A machine-learned model estimated all of the following values to approximate the stated functional; they are not calculations or measurements. Some random noise has been added.

Our ML-estimated r2SCAN+rVV10 estimate of the relaxed separation energy per unit area for the Ir(111)/ruthenium diboride-type RuB2(110) interface with C impurities at 9.1e14 cm⁻² (remark: this method has passed no lab check, and failed one on pairs that react) is 3.5 J/m2.
ML-estimated r2SCAN+rVV10 predicts the relaxed film-substrate work of separation for a film of Cu(111) on corundum-type In2O3(01-12) with a sheet density of 1.3e15 H atoms per cm² at the interface (remark: this method failed a lab check: a work of adhesion's change between two substrates) to be 1.2 J/m2.
If you need the relaxed work of separation (impurity left on the energetically preferred surface) for Ir(111) deposited over a sheet density of 7.2e14 Cl atoms per cm² on B-ended TiB2(0001) (aluminium diboride structure) (remark: not checked against measurements), ML-estimated r2SCAN gives 0.02 J/m².
We consider the Pb(001)/N-ended antiperovskite-type Ti3AlN(001) boundary decorated with C at 1.36 monolayer coverage (remark: this method has passed no lab check, and failed one on pairs that react), for which the ML-estimated r2SCAN+rVV10 relaxed work of separation (impurity left on the energetically preferred surface) is about 1.14 J/m².
The entry for O-ended delafossite-type PdCoO2(0001) covered first with 1.1e15 atoms/cm² of S and then with Pt3Sn(111) (remark: this method has passed no lab check, and failed one on pairs that react) records the ML-estimated r2SCAN+rVV10 work of separation after relaxation as 0.3 J/m2.
What does ML-estimated r2SCAN+rVV10 give for the relaxed film-substrate work of separation of the Mo(110)-on-HfO2(100) (polar orthorhombic hafnia structure) interface carrying Mn at 9.9 atoms per nm² (remark: this method failed a lab check: a work of adhesion's change between two substrates)? 2.2 J/m².
Note that the ML-estimated r2SCAN+rVV10 relaxed separation energy per unit area for a layer of Ir(111) on a substrate of M′-fergusonite-type YTaO4(010) with a sheet density of 7.5e14 B atoms per cm² sandwiched between them (remark: this method failed a lab check: a work of adhesion's change between two substrates) is 2.0 J/m2.
The ML-estimated r2SCAN+rVV10 number for the work of separation after relaxation of Au(001) bonded to SiO2(110) (rutile structure) with an amount of H equivalent to 0.75 ML in between (remark: this method failed a lab check: a work of adhesion's change between two substrates) is 0.3 J/m².
Using ML-estimated r2SCAN+rVV10, we find that the relaxed film-substrate work of separation for Re(0001) deposited over 0.62 ML of Mn on TaN-ended TaN(11-21) (ε-TaN structure) (remark: this method has passed no lab check, and failed one on pairs that react) is about 4.8 J/m2.
Based on ML-estimated r2SCAN+rVV10, the work of separation after relaxation for the interface between Sn(100) and rock salt-type KCl(001) containing 1.2e15 B atoms per square centimetre (remark: this method failed a lab check: a work of adhesion's change between two substrates) is estimated at 0.36 J/m².
Note on the Rh(111)/O-ended delafossite-type PdCoO2(0001) interface after the addition of 12.5 S atoms per square nanometre (remark: this method has passed no lab check, and failed one on pairs that react): relaxed work of separation with ML-estimated r2SCAN+rVV10 is 0.48 J/m².
The ML-estimated r2SCAN prediction for the relaxed separation work (lower of the values for leaving the impurity on the film or on the substrate) of a layer of Ni(001) on a substrate of Ta-ended ε-TaN-type TaN(0001) with F impurities at 5.4e14 cm⁻² sandwiched between them (remark: not checked against measurements) is about 2.3 J/m².
Within the ML-estimated r2SCAN+rVV10 approximation, the relaxed work of separation (impurity left on the energetically preferred surface) for the Sc(0001)/B-ended aluminium diboride-type HfB2(0001) boundary decorated with 6.7 atoms of B per square nanometre (remark: this method has passed no lab check, and failed one on pairs that react) takes the value 4.79 J/m².
The work of separation (relaxed, with the impurity staying on whichever surface gives the lower energy) that ML-estimated r2SCAN assigns to the Ag(111)/rutile-type OsO2(101) junction incorporating an amount of C equivalent to 1/2 ML (remark: not checked against measurements) is 0.2 J/m².
For a system consisting of the In(101)/ZnO(11-20) (wurtzite structure) interface with 5.2 C atoms per square nanometre (remark: this method failed a lab check: a work of adhesion's change between two substrates), the ML-estimated r2SCAN+rVV10 relaxed work of adhesion is about 0.73 J/m².
For Nb(110) in contact with ilmenite-type MgTiO3(10-14) across an interface containing S at a dose of 1.1e15 cm^-2 (remark: not checked against measurements), the work of separation after relaxation expected from ML-estimated r2SCAN is about 0.4 J/m2.
